- ScTi3V3Si2 (space group P3m1): ML-DFT-PBEsol formation energy -0.37 eV per atom
- GaSe monolayer/Y(0001): ML-r²SCAN+rVV10 with HSE06 band edges (remark: this method failed a lab check) electron barrier 1.60 eV
- triclinic neodymium yttrium oxide (NdYO$_3$) (space group No. 1), (001) facet, from the bulk band edges: ML-DFT-HSE06 (remark: 4f levels left out) ionization energy 5.68 eV
- ScPdAl2 (space group Cmcm), neutral Sc vacancy, Sc-rich: ML-DFT-r2SCAN formation energy 3.22 eV
- As2O3 (space group P-1), (1-10) surface: ML-r²SCAN+rVV10 surface energy 0.21 J/m²
- orthorhombic tin sulfide (SnS) (space group No. 62), point defect $\mathrm{Sb_{Sn}}$: ML-DFT-HSE06 (remark: further charges may be stable) transition level above valence band (+1/0) 1.17 eV
- glassy 84SnO$_2$·11SiO$_2$·5GeO$_2$: ML-DFT-r2SCAN (remark: a learned potential made the glass) static dielectric constant 13.3
- hexagonal La$_2$FeSiO$_6$ (space group No. 176): ML-DFT-r2SCAN predicted band gap 1.00 eV
- Zn4MgTe5 (space group I-4), (210) surface, from the bulk band edges: ML-DFT-HSE06 ionization energy 5.79 eV
- tetragonal W-Cr-Ru compound W$_5$CrRu$_4$ (space group No. 123): ML-DFT-r2SCAN plasma frequency 5.60 eV
- Sr in Co at 700 K: ML-DFT-r2SCAN free energy of segregation to grain boundaries -1.99 eV
- glassy Ga$_{53}$In$_{27}$Se$_{20}$: ML-DFT-r2SCAN (remark: a learned potential made the glass) static dielectric constant 23.7
- Sb in Cu at 700 K: ML-DFT-r2SCAN free energy of segregation to grain boundaries -0.72 eV
- trigonal strontium actinium mercury oxide (Sr$_{14}$Ac$_3$Hg$_2$O$_{20}$) (space group No. 159): ML-DFT-r2SCAN predicted band gap 0.20 eV
- Sr$_{0.5}$Ca$_{0.5}$TiO$_3$/KTaO$_3$ interface grown on Y$_{0.5}$Bi$_{0.5}$ScO$_3$(001): an ML model of a dielectric-dependent hybrid+SOC (remark: this method failed a lab check) hole barrier from the first layer into the second 0.33 eV
- orthorhombic copper iron oxide (Cu$_3$FeO$_3$) (space group No. 29), point defect $\mathrm{Vac_{Cu}}$ (q = 0), Cu-rich: ML-r²SCAN+U+rVV10 formation energy 0.35 eV